Estimates from a network trained on simulations for materials that may not exist:

crystal	space group	system	theory	remark	result
TaNbAg6Te2Se2S4	P-4m2	Nb vacancy	ML-DD-RSH-CAM	further charges may be stable	(0/1-) acceptor level above the valence band 1.25 eV
triclinic Al5Si	#2	-	ML-r2SCAN	-	estimated band gap 0.00 eV
Sc2Sb on H-terminated diamond(111)	-	-	ML-r²SCAN with HSE06 band edges	this method failed a lab check	Schottky barrier Φn 4.63 eV
tetragonal ScMnGe	#129	-	ML-r2SCAN	-	estimated band gap 0.00 eV
SrCoO(AsO4)	C2/c	-	ML-r2SCAN	-	formation enthalpy -1.91 eV per atom
tetragonal Cs2Mg25Te26	#115	neutral magnesium-site vacancy, in the magnesium-rich limit	ML-HSE06	-	E_form 2.97 eV
(120)-oriented orthorhombic NaSrCaIrF8 surface	#26	from the bulk band edges	ML-r2SCAN	-	E_vac − E_VBM 5.64 eV
BaSrTi2O6(100) [I4mm] [perovskite (110)]/ScNbO4(110) [P2/c] heterostructure	-	-	ML-r²SCAN+rVV10 with HSE06 band edges	-	hole barrier from the film into the substrate 0.60 eV
Ti2CoCu	Pm-3m	-	ML-r2SCAN	-	K0 148 GPa
tetragonal Tm2Ru4Ga3P	#99	-	ML-r2SCAN	4f levels left out	estimated band gap 0.00 eV
(100)-oriented tetragonal Sr2Pd5Al2 surface	#123	-	ML-RPBE	-	energy of adsorption of OH (GGA-RPBE) -1.41 eV
trigonal YSnAsO6	#163	yttrium-site vacancy, optimal growth conditions for forming the defect	ML-r²SCAN with HSE06 band edges	further charges may be stable	defect formation energy with EF halfway between the VBM and CBM 4.58 eV
bilayer PbPt2Se4	-	-	ML-r²SCAN+rVV10	this method failed a lab check	work of separation 0.453 J/m2
monoclinic Be2Si2As3P	#5	aluminum incorporated on the arsenic sublattice	ML-r²SCAN with HSE06 band edges	further charges may be stable	(0/1-) acceptor level above the valence band 0.76 eV
(111)-oriented monoclinic Na4Hg2O3 surface	#12	-	ML-r2SCAN	-	E_vac − E_VBM 3.98 eV
Mn3Al2CdAg2S8	Pmn21	temperature: 300	ML-r²SCAN+rVV10	-	isotopically pure average lattice thermal conductivity at 300 K (r2SCAN, BTE) 1.53 W/(m·K)
NaInSe2(10-14) [R-3m]/CaMg2N2(10-11) [P-3m1] heterostructure	-	-	ML-r²SCAN+rVV10 with HSE06 band edges	-	hole barrier from the film into the substrate -0.89 eV
tetragonal CaLa15Y4	#123	-	ML-r2SCAN	-	estimated band gap 0.00 eV
Dy(IO3)3	P21/c	N on O's site	ML-HSE06	further charges may be stable; 4f levels left out	(1+/0) donor level above the valence band 1.86 eV
triclinic Sr3Ge2B6O16	#2	boron–germanium anti-site defect pair, charge: 0	ML-r2SCAN	-	formation energy of a pair of neighbouring anti-site defects 0.98 eV
AgGaTeSe	Cc	(010) surface, from the bulk band edges	ML-r²SCAN+rVV10	-	E_vac − E_VBM 5.31 eV
Ag2SiS3(001) [P21/c]/CsPbF3(100) [Pm-3m] heterostructure	-	-	ML-r²SCAN+rVV10 with HSE06 band edges	-	hole barrier from the film into the substrate -0.72 eV
P21/m HfSe3(001) on Pmn21 Cu2CdSiS4(110)	-	-	ML-r²SCAN+rVV10 with HSE06 band edges	-	hole barrier from the film into the substrate -0.13 eV
glassy In–Te–Se (46 at.% In, 44 at.% Te and 10 at.% Se)	-	-	ML-r²SCAN+rVV10	a learned potential made the glass	density 5.77 g/cm^3